Estimates for ideal, clean interfaces

{"formula": "Mo3Te4(01-12) (R-3)/GaGeTe(0001) (R-3m) interface", "xc": "surrogate r2SCAN+rVV10", "remark": "this method failed a lab check: work of separation", "interface separation energy [J/m^2]": 0.19}
{"formula": "Fm-3m YSe(100) on I4/mcm Co2B(101)", "xc": "surrogate r2SCAN+rVV10", "interface separation energy [J/m^2]": 2.68}
{"formula": "Fm-3m TiN(100) on P4/nmm LaOBr(001)", "xc": "surrogate r2SCAN+rVV10", "remark": "this method failed a lab check: work of separation", "interface separation energy [J/m^2]": 0.52}
{"formula": "Pd3Sn(111) (Pm-3m)/Mg2Sn(110) (Fm-3m) interface", "xc": "surrogate r2SCAN+rVV10", "remark": "this method failed a lab check: work of separation", "interface separation energy [J/m^2]": 1.9}
{"formula": "Mo2B(211) (I4/mcm)/Mo2GaC(10-12) (P63/mmc) interface", "xc": "surrogate r2SCAN+rVV10", "interface separation energy [J/m^2]": 3.92}
{"formula": "Pnma ZrPtGe(001) on P4/nmm AgLaOS(001)", "xc": "surrogate r2SCAN+rVV10", "remark": "this method failed a lab check: work of separation", "interface separation energy [J/m^2]": 2.02}
{"formula": "W(110) (Im-3m)/KMgF3(100) (Pm-3m) interface", "xc": "surrogate r2SCAN+rVV10", "remark": "this method failed a lab check: work of separation", "interface separation energy [J/m^2]": 0.49}
{"formula": "Cmc21 Ca3Ti2O7(110) on Pmc21 AlInN2(010) [wurtzite (10-10)]", "xc": "surrogate r2SCAN+rVV10", "interface separation energy [J/m^2]": 1.35}
{"formula": "TiB(101) (Pnma)/BeSe(111)A (F-43m) interface", "xc": "surrogate r2SCAN+rVV10", "remark": "this method failed a lab check: work of separation", "interface separation energy [J/m^2]": 2.47}
{"formula": "TiRu(110) (Pm-3m)/Pd2Ge(11-21) (P-62m) interface", "xc": "surrogate r2SCAN+rVV10", "interface separation energy [J/m^2]": 3.76}
{"formula": "ScRh3(110) (Pm-3m)/V2MoO8(010) (Cmm2) interface", "xc": "surrogate r2SCAN+rVV10", "remark": "this method failed a lab check: work of separation", "interface separation energy [J/m^2]": 2.94}
{"formula": "Hf5Ge3(10-10) (P63/mcm)/ThNi2(10-11) (P6/mmm) interface", "xc": "surrogate r2SCAN+rVV10", "interface separation energy [J/m^2]": 3.5}
{"formula": "LaRh(001) (Cmcm)/YB6(110) (Pm-3m) interface", "xc": "surrogate r2SCAN+rVV10", "interface separation energy [J/m^2]": 3.71}
{"formula": "I4/mmm Gd2BiO2(101) on Fd-3m HfW2(110)", "xc": "surrogate r2SCAN+rVV10", "interface separation energy [J/m^2]": 2.98}
{"formula": "Fm-3m Rh(100) on Pm-3m LaAlO3(100)", "xc": "surrogate r2SCAN+rVV10", "remark": "this method failed a lab check: work of separation", "interface separation energy [J/m^2]": 2.17}
{"formula": "C2/m Ni3Sn4(100) on P-3m1 MgAl2C2(10-11)", "xc": "surrogate r2SCAN+rVV10", "remark": "this method failed a lab check: work of separation", "interface separation energy [J/m^2]": 2.32}
{"formula": "Ca(111) (Fm-3m)/ThNi2(0001) (P6/mmm) interface", "xc": "surrogate r2SCAN+rVV10", "interface separation energy [J/m^2]": 3.07}
{"formula": "GaSe(0001) (P-6m2)/Y3TaO7(110) (C2221) interface", "xc": "surrogate r2SCAN+rVV10", "interface separation energy [J/m^2]": 0.44}
{"formula": "P63/mmc MnBi(10-10) on P63/mmc TlInS2(0001)", "xc": "surrogate r2SCAN+rVV10", "remark": "this method failed a lab check: work of separation", "interface separation energy [J/m^2]": 0.47}
{"formula": "F-43m ZnSe(110) on I-4 ZnAl2Te4(100)", "xc": "surrogate r2SCAN+rVV10", "interface separation energy [J/m^2]": 0.18}
{"formula": "P-62m Yb3Si5(10-11) on P4/nmm ZrSiS(001)", "xc": "surrogate r2SCAN+rVV10", "interface separation energy [J/m^2]": 1.02}
{"formula": "Zr2N2S(0001) (P63/mmc)/CaZn2As2(0001) (P-3m1) interface", "xc": "surrogate r2SCAN+rVV10", "interface separation energy [J/m^2]": 0.75}
{"formula": "RbSmSe2(10-14) (R-3m)/B2O3(01-11) (P3121) interface", "xc": "surrogate r2SCAN+rVV10", "interface separation energy [J/m^2]": 0.46}
{"formula": "WC(10-10) (P-6m2)/Sr2NI(0001) (R-3m) interface", "xc": "surrogate r2SCAN+rVV10", "remark": "this method failed a lab check: work of separation", "interface separation energy [J/m^2]": 0.3}
{"formula": "TbAs(100) (Fm-3m)/Ca2Si(011) (Pnma) interface", "xc": "surrogate r2SCAN+rVV10", "remark": "this method failed a lab check: work of separation", "interface separation energy [J/m^2]": 1.1}
{"formula": "film of Rh(001) on ZrN(001)", "xc": "surrogate r2SCAN+rVV10", "remark": "this method has passed no lab check, and failed one on pairs that react", "work of interfacial separation per unit area [J/m^2]": 3.89}
{"formula": "Al3Sc(111) on NaCl(110) (rock salt structure)", "xc": "surrogate r2SCAN+rVV10", "remark": "this method failed a lab check: a work of adhesion's change between two substrates", "work of interfacial separation per unit area [J/m^2]": 0.44}
{"formula": "P63/mmc ScTe(10-10) on Fm-3m Li2S(111)", "xc": "surrogate r2SCAN+rVV10", "remark": "this method failed a lab check: work of separation", "interface separation energy [J/m^2]": 0.18}
{"formula": "BaAg5(10-10) (P6/mmm)/GaAs(100) (F-43m) interface", "xc": "surrogate r2SCAN+rVV10", "remark": "this method failed a lab check: work of separation", "interface separation energy [J/m^2]": 1.49}
{"formula": "Ir(110) (Fm-3m)/OsSb2(101) (Pnnm) interface", "xc": "surrogate r2SCAN+rVV10", "remark": "this method failed a lab check: work of separation", "interface separation energy [J/m^2]": 3.41}
{"formula": "P63/mmc Tc(10-11) on Pm-3m YPt3(111)", "xc": "surrogate r2SCAN+rVV10", "interface separation energy [J/m^2]": 4.42}
{"formula": "CuAl(001) (C2/m)/BaO(100) (Fm-3m) interface", "xc": "surrogate r2SCAN+rVV10", "remark": "this method failed a lab check: work of separation", "interface separation energy [J/m^2]": 1.3}